ML-DFT-r2SCAN predicts that the (10-13) surface of Hf3Br (space group P63/mmc) has a surface energy per unit area of 0.9 J/m^2.

ML-DFT-r2SCAN gives the (100) surface plane of cubic lanthanum dititanate (La2Ti2O7) (space group Fd-3m, no. 227) a surface energy per unit area of 1.2 J/m^2.